tetragonal CuRhHf$_{2}$ (P4/mmm) was studied in ML-r²SCAN, quasi-harmonic to first order, where its mean linear thermal expansion coefficient at room temperature from r2SCAN equals 9.5 ppm/K.
Within ML-r²SCAN+rVV10, cubic AlMg$_{6}$S$_{8}$ (Fm$\bar{3}$m) is found to have a Drude plasma energy ħΩ_p of 1.82 eV.
Within ML-DFT (r2SCAN), a neutral Ga vacancy in tetragonal Ga$_{5}$Ni (I4/mcm) (at the Ga-rich extreme) is found to have a formation energy of 0.37 eV.
Within ML-r²SCAN with HSE06's shift, glassy SiHfON (29.5 at.% Si, 7.4 at.% Hf, 41.6 at.% O and 21.5 at.% N) (remark: a learned potential made the glass; this method failed a lab check) is found to have an estimated Tauc optical gap of 4.46 eV.
Within ML-BEEF-vdW, on RPBE's structures, the (011) surface of V2CoGa (Immm) is found to have an E$_{ads}$ of OH (BEEF-vdW) of -1.42 eV.
Within ML-DFT (r2SCAN), tetragonal Ga$_{2}$Ca$_{2}$LiN$_{2}$F (I4/mmm) is found to have a Drude plasma energy ħΩ_p of 3.61 eV.
Within ML-r²SCAN+rVV10 with HSE06 band edges, Pm-3m CuAu3(111) on Pnna SnWO4(010) (remark: this method failed a lab check) is found to have a Schottky barrier height for electrons of 0.41 eV.
Within ML-r²SCANh, monoclinic HfSc$_{12}$O$_{20}$ (Cc) is found to have a formation energy from the elements of -3.85 eV per atom.
Within ML-HSE06 with spin–orbit coupling, the Ga$_{0.875}$In$_{0.125}$Sb/AlSb$_{0.4375}$P$_{0.5625}$ interface (substrate: MgS$_{0.9375}$Se$_{0.0625}$(110)) (remark: this method failed a lab check) is found to have a conduction band discontinuity ΔE$_{c}$ (positive if higher in AlP$_{0.5625}$Sb$_{0.4375}$) of -0.04 eV.
the Ca impurity in Ti at T = 600 K was studied in ML-DFT (r2SCAN), where its ΔG$_{seg}$ (bulk → GB) equals -0.32 eV.
Within ML-r²SCAN+U, monoclinic V$_{2}$Zn$_{2}$O$_{7}$ (C2/m) is found to have a m$_{h}$* of 1.96 m₀.
Within ML-hybrid DFT (HSE06), Lu8OSe4Mo3 (R-3m) is found to have an estimated band gap of 0.00 eV.
amorphous Y59Si41 oxide was studied in ML-hybrid DFT (HSE06) (remark: a learned potential made the glass), where its estimated band gap (tail states included) equals 5.56 eV.
Within ML-r²SCAN+D3, glassy Te-As-Sb (13 at.% As and 4 at.% Sb, balance Te) (remark: a learned potential made the glass) is found to have a formation energy E$_{f}$ of 0.11 eV per atom.
glassy B$_{0.879}$C$_{0.121}$:H (34 at.% H, density 1.911 g/cm³) was studied in ML-r²SCAN+rVV10 (remark: a learned potential made the glass), where its Young modulus equals 187 GPa.
Within ML-r²SCAN with HSE06 band edges, an O self-interstitial in rhombohedral Pa$_{3}$CsO$_{8}$ (R$\bar{3}$m) (remark: further charges may be stable) is found to have an E(+/0) - E$_{VBM}$ of 0.95 eV.
Pt$_{3}$Pb on a Cd$_{2}$SeTe(110) substrate was studied in ML-DFT (r2SCAN), where its γ$_{int}$ equals 0.27 J/m^2.
Within ML-hybrid DFT (HSE06), glassy Se-Sb-Si-Te (8 at.% Sb, 8 at.% Si and 5 at.% Te, balance Se) (remark: a learned potential made the glass) is found to have an estimated electronic gap not counting tail states of 1.92 eV.
The (1 3 0) surface of orthorhombic MgCaBaAs$_{2}$ (Cmc2$_{1}$) was studied in ML-r²SCAN+rVV10, where its IP equals 3.35 eV.
glassy zinc calcium indium oxide (Zn$_{0.4}$Ca$_{0.33}$In$_{0.27}$O$_{1.135}$) was studied in ML-DFT (r2SCAN) (remark: a learned potential made the glass), where its static relative permittivity ε$_{r}$ equals 13.6.
Within ML-r²SCAN with HSE06 band edges, HfSi$_{2}$ on a diamond(110) substrate (remark: this method failed a lab check) is found to have a Schottky barrier height for electrons of 4.24 eV.
Within ML-r²SCAN+rVV10, amorphous Ni52P29Ti19 oxide (remark: a learned potential made the glass) is found to have a ρ of 3.91 g/cm3.
V2B3 on AlGaN2(0001) was studied in ML-r²SCAN with HSE06 band edges (remark: this method failed a lab check), where its Schottky barrier height for electrons equals 1.98 eV.
Within ML-HSEsol, tetragonal InMgBaLiSe$_{4}$ (I$\bar{4}$) (remark: without LO-TO splitting) is found to have a top zone-centre optical mode of 347 cm⁻¹.